ML estimates (not calculations).

solid solution of cadmium in copper at a temperature of 900 K | ML-r²SCAN | free energy of segregation to grain boundaries -0.49 eV
film of IrHf on amorphous Al2O3 | ML-r²SCAN (remark: a learned potential made the glass; this method failed a lab check) | effective work function 3.89 eV
Cs2WO2F4 (P2_1/m, monoclinic) | ML-r²SCAN | shear modulus 10.3 GPa
Mg5Cu2Ga5 (C2/m, monoclinic) | ML-r²SCAN | shear modulus 28.9 GPa
trigonal ZrSe2(0001)/orthorhombic SrBi2Ta2O9(100) heterostructure | ML-r²SCAN+rVV10 with HSE06 band edges | valence offset (film less substrate) 2.36 eV
46.1Al2O3·43.8SiO2·10.2Ga2O3 glass | ML-r²SCAN+rVV10 (remark: a learned potential made the glass) | density 3.13 g/cm³
ordered Ba0.5Sr0.5Fe2O4 (P-31m, trigonal) | ML-r²SCAN | mean lattice thermal conductivity with one isotope of each element at 300 K by the Boltzmann equation in r2SCAN 1.58 W/(m K)
SrCdPF (R-3, rhombohedral) | ML-HSE | estimated band gap 2.05 eV
Mn(BH4)2 (I41/acd) | ML-r²SCAN | estimated band gap 3.59 eV
V4CrIr (Cmmm) | ML-r²SCAN | estimated band gap 0.00 eV
Sr3BaMg2O5S2 (I-4m2, tetragonal), T = 300 K | ML-r²SCAN | isotopically pure lattice thermal conductivity 3.16 W/(m K)
Rh4SiAs3 (001) (Pm, monoclinic) | ML-r²SCAN | surface energy 1.22 J/m2
Rh2P on AlN(000-1) | ML-r²SCAN with HSE06 band edges (remark: this method failed a lab check) | electron barrier 2.78 eV
I4/mmm Na4OI2(001) on Pna21 BeSiN2(010) | ML-r²SCAN+rVV10 with HSE06 band edges | valence offset (film less substrate) 1.45 eV
MgAl2Ga4Pt8Rh3 (Cmmm) | ML-r²SCAN | plasma frequency 3.94 eV
ThAl4Sb12 (Im-3, cubic), temperature: 300 | ML-r²SCAN | mean lattice thermal conductivity with one isotope of each element at 300 K by the Boltzmann equation in r2SCAN 1.55 W/(m K)